Task: estimate the ML-HSE06 + SOC result for the Al0.625Ga0.375As0.875P0.125/Si0.78125Ge0.21875 interface, strained to Si (001) (remark: this method failed a lab check).
Answer: valence band lineup (Al0.625Ga0.375As0.875P0.125 measured from Si0.78125Ge0.21875) -0.14 eV

Q: What does ML-HSE06 + SOC give for the Al0.75Ga0.25As0.1875Sb0.8125/In0.4375Al0.5625As0.75Sb0.25 interface, strained to InAs (001) (remark: this method failed a lab check)?
A: The valence band lineup (Al0.75Ga0.25As0.1875Sb0.8125 measured from In0.4375Al0.5625As0.75Sb0.25) is 0.20 eV.

Q: What does ML-HSE06 + SOC give for In0.25Al0.75Sb/Al0.4375Ga0.5625Sb on InAs(001) (remark: this method failed a lab check)?
A: The valence band lineup (In0.25Al0.75Sb measured from Al0.4375Ga0.5625Sb) is -0.06 eV.

Q: What does ML-HSE06 + SOC give for the CdSe0.8125Te0.1875/In0.5625Al0.4375As interface, strained to Zn0.5Cd0.5Te (001) (remark: this method failed a lab check)?
A: The valence band lineup (CdSe0.8125Te0.1875 measured from In0.5625Al0.4375As) is -0.53 eV.

Task: estimate the ML-HSE06 + SOC result for the In0.3125Al0.6875Sb/In0.9375Al0.0625As0.8125Sb0.1875 interface, strained to In0.25Al0.75Sb (001) (remark: this method failed a lab check).
Answer: valence band lineup (In0.3125Al0.6875Sb measured from In0.9375Al0.0625As0.8125Sb0.1875) 0.08 eV

Task: estimate the ML-HSE06 + SOC result for Al0.375Ga0.625As/Ge on GaAs(001) (remark: this method failed a lab check).
Answer: valence band lineup (Al0.375Ga0.625As measured from Ge) -0.81 eV

Q: What does ML-HSE06 + SOC give for the In0.625Ga0.375P0.4375Sb0.5625/InP0.8125Sb0.1875 interface, strained to InP (001) (remark: this method failed a lab check)?
A: The valence band lineup (In0.625Ga0.375P0.4375Sb0.5625 measured from InP0.8125Sb0.1875) is 0.45 eV.

Task: estimate the ML-HSE06 + SOC result for the InP/GaAs0.375Sb0.625 interface, strained to Si0.5Ge0.5 (001) (remark: this method failed a lab check).
Answer: valence band lineup (InP measured from GaAs0.375Sb0.625) -1.05 eV

Q: What does ML-HSE06 + SOC give for the In0.6875Al0.3125As0.75P0.25/In0.4375Al0.5625P0.4375Sb0.5625 interface, strained to GaSb (001) (remark: this method failed a lab check)?
A: The valence band lineup (In0.6875Al0.3125As0.75P0.25 measured from In0.4375Al0.5625P0.4375Sb0.5625) is -0.18 eV.

Task: estimate the ML-HSE06 + SOC result for the GaP0.125Sb0.875/Al0.875Ga0.125As0.125P0.875 interface, strained to GaSb (001) (remark: this method failed a lab check).
Answer: valence band lineup (GaP0.125Sb0.875 measured from Al0.875Ga0.125As0.125P0.875) 0.84 eV

Q: What does ML-HSE06 + SOC give for the AlAs/Al0.0625Ga0.9375P0.6875Sb0.3125 interface, strained to In0.25Al0.75As (001) (remark: this method failed a lab check)?
A: The valence band lineup (AlAs measured from Al0.0625Ga0.9375P0.6875Sb0.3125) is -0.72 eV.

Q: What does ML-HSE06 + SOC give for In0.3125Ga0.6875As/AlAs on Ge(110) (remark: this method failed a lab check)?
A: The valence band lineup (In0.3125Ga0.6875As measured from AlAs) is 0.74 eV.

Task: estimate the ML-HSE06 + SOC result for the InP/In0.1875Al0.8125As0.75Sb0.25 interface, strained to Zn0.125Cd0.875Se (001) (remark: this method failed a lab check).
Answer: valence band lineup (InP measured from In0.1875Al0.8125As0.75Sb0.25) -0.30 eV

Q: What does ML-HSE06 + SOC give for the In0.5625Ga0.4375As0.5P0.5/In0.1875Ga0.8125As interface, strained to In0.375Ga0.625As (001) (remark: this method failed a lab check)?
A: The valence band lineup (In0.5625Ga0.4375As0.5P0.5 measured from In0.1875Ga0.8125As) is -0.24 eV.

Q: What does ML-HSE06 + SOC give for the Si0.71875Ge0.28125/Si0.9375Ge0.0625 interface, strained to Ge (001) (remark: this method failed a lab check)?
A: The valence band lineup (Si0.71875Ge0.28125 measured from Si0.9375Ge0.0625) is 0.09 eV.

Q: What does ML-HSE06 + SOC give for the InP/GaAs0.5Sb0.5 interface, strained to In0.5Al0.5As (001) (remark: this method failed a lab check)?
A: The valence band lineup (InP measured from GaAs0.5Sb0.5) is -0.81 eV.

Q: What does ML-HSE06 + SOC give for the In0.25Ga0.75P/Hg0.1875Zn0.375Mg0.4375S0.4375Se0.5625 interface, strained to GaAs (001) (remark: this method failed a lab check)?
A: The valence band lineup (In0.25Ga0.75P measured from Hg0.1875Zn0.375Mg0.4375S0.4375Se0.5625) is 0.81 eV.

Task: estimate the ML-HSE06 + SOC result for the Zn0.6875Cd0.3125Se/Zn0.5625Mg0.4375Se0.75Te0.25 interface, strained to InP (001) (remark: this method failed a lab check).
Answer: valence band lineup (Zn0.6875Cd0.3125Se measured from Zn0.5625Mg0.4375Se0.75Te0.25) -0.03 eV

Q: What does ML-HSE06 + SOC give for the Zn0.6875Cd0.3125S/MgSe interface, strained to Ge (110) (remark: this method failed a lab check)?
A: The valence band lineup (Zn0.6875Cd0.3125S measured from MgSe) is 0.15 eV.

Task: estimate the ML-HSE06 + SOC result for the In0.5Al0.3125Ga0.1875As/AlAs0.1875P0.8125 interface, strained to InP (001) (remark: this method failed a lab check).
Answer: valence band lineup (In0.5Al0.3125Ga0.1875As measured from AlAs0.1875P0.8125) 0.39 eV

Q: What does ML-HSE06 + SOC give for the Zn0.375Cd0.625S0.0625Se0.9375/In0.6875Al0.3125As interface, strained to Ge (110) (remark: this method failed a lab check)?
A: The valence band lineup (Zn0.375Cd0.625S0.0625Se0.9375 measured from In0.6875Al0.3125As) is -0.84 eV.

Task: estimate the ML-HSE06 + SOC result for the In0.375Al0.625Sb/Zn0.3125Cd0.625Mg0.0625S0.6875Se0.3125 interface, strained to In0.3125Ga0.6875Sb (001) (remark: this method failed a lab check).
Answer: valence band lineup (In0.375Al0.625Sb measured from Zn0.3125Cd0.625Mg0.0625S0.6875Se0.3125) 1.27 eV

Task: estimate the ML-HSE06 + SOC result for the AlAs/GaAs0.6875P0.3125 interface, strained to Si0.6875Ge0.3125 (001) (remark: this method failed a lab check).
Answer: valence band lineup (AlAs measured from GaAs0.6875P0.3125) -0.41 eV

Q: What does ML-HSE06 + SOC give for the In0.625Al0.375As0.75Sb0.25/CdS0.0625Se0.9375 interface, strained to GaSb (001) (remark: this method failed a lab check)?
A: The valence band lineup (In0.625Al0.375As0.75Sb0.25 measured from CdS0.0625Se0.9375) is 0.94 eV.